Estimates, from a fitted model

# ML-estimated band-gap energy [eV]; ML-estimated formation enthalpy [eV/atom]; ML-estimated maximum zone-centre phonon frequency [cm⁻¹]
Mn0.1Zn0.9Te 2.29 -0.57 212
P2Pt3S8 2.09 -0.38 668
HoTl2P2S7 (space group P2_1/c, no. 14) 2.55 -0.84 583
ZrTl1.6Rb0.4Se3 0.97 -1.11 230
KZn2BiCl2O3 (space group R32) 3.98 -1.65 678
Bi4Ge1.82Si1.18O12 3.90 -1.84 958
K2PdBr2Cl4 1.75 -1.26 338
beryllium zinc antimonide Be2.98Zn0.02Sb2 0.68 -0.03 526